In place of calculations or measurements, all entries below give a machine-learned model's estimate of what the named method would yield. Some random noise has been added.

The surrogate HSE06 data give the binding energy (drop in energy from two distant neutral defects to one neutral pair) for an extra Nb atom between lattice sites next to Li occupying one Si site in SiGe as 2.8 eV.
[surrogate HSE06] The pair binding strength (energy by which the neutral pair lies below its separate neutral constituents) for a defect pair in SiGe, ordered as zinc blende (the real alloy is random) with Cu at an interstitial site next to a single La atom replacing Ge is about 2.7 eV.
The predicted binding energy (drop in energy from two distant neutral defects to one neutral pair) for the B-on-Si substitution directly beside the B_Si substitutional defect in SiGe, ordered as zinc blende (the real alloy is random), using surrogate HSE06, is -0.2 eV.
Density functional theory with surrogate HSE06 puts the binding energy (cost of moving the two defects far apart, all species neutral) for one As atom in place of a host Si atom with an interstitial Zr atom as its nearest neighbour in SiGe (F-43m) at about 0.7 eV.
In the surrogate HSE06 description of Au on the Si sublattice adjacent to a substitutional S atom in silicon, the pair binding strength (energy by which the neutral pair lies below its separate neutral constituents) is 1.9 eV.
Note that the surrogate HSE06 neutral complex binding energy for W substituting for Ge and the B_Si substitutional defect side by side in SiGe, ordered as zinc blende (the real alloy is random) is 0.8 eV.
For a defect pair in SiGe (F-43m) with the Cu interstitial next to a single Pt atom replacing Si, we find the surrogate HSE06 pair binding energy (neutral charge states, negative if unbound) to be 1.6 eV.
For the neutral-pair binding energy (positive when the pair is more stable than its separate neutral parts) of the Fe-on-Ge substitution and the Zr interstitial side by side in SiGe, surrogate HSE06 yields 2.21 eV.
Method: surrogate HSE06; property: total complex binding energy (summed formation energies of the neutral constituents minus that of the neutral cluster); structure: a cluster of one Be and three S substituted next to a vacancy in silicon; value: 9.96 eV.
According to surrogate HSE06, the attachment energy (one extra neutral interstitial joining a neutral cluster, positive if bound) for a vacancy whose nearest neighbours include two Sn in Si (Fd-3m) after capturing an interstitial Mo atom equals 2.4 eV.
When a vacancy with two Al on neighbouring lattice sites in germanium with interstitial Zr attached is treated with surrogate HSE06, the trap binding energy (last interstitial only, all species neutral, positive if trapped) is 2.0 eV.
For the 1NN complex of an extra N atom between lattice sites with substitutional Ni in silicon, the defect binding energy (pair and separate parts all uncharged, positive means bound) expected from surrogate HSE06 is about 1.3 eV.
If surrogate HSE06 is used for a single Mg atom replacing Si and the Pd_i defect side by side in Si (Fd-3m) (remark: all defects neutral), the resulting defect-pair binding energy is 2.0 eV.
What does surrogate HSE06 give for the defect-pair binding energy (all species neutral, positive for attraction) of the Al_Si substitutional defect paired with interstitial N at nearest-neighbour distance in SiGe, ordered as zinc blende (the real alloy is random)? 1.10 eV.
Surrogate HSE06 puts the binding energy (separated minus paired, all defects neutral) for a pair of adjacent defects in Si (Fd-3m) comprising substitutional Li and a single Na interstitial at 2.1 eV.
The total association energy (energy released when the vacancy and all dopants come together, all species neutral) obtained with surrogate HSE06 for a vacant site bordered by one In and three As in substitutional positions in Si (Fd-3m) is 7.0 eV.
The pair dissociation energy (energy needed to split the neutral pair into isolated neutral defects) for a pair of adjacent defects in SiGe, ordered as zinc blende (the real alloy is random) comprising substitutional Co on the Ge site and the Si vacancy, according to surrogate HSE06, is 1.8 eV.
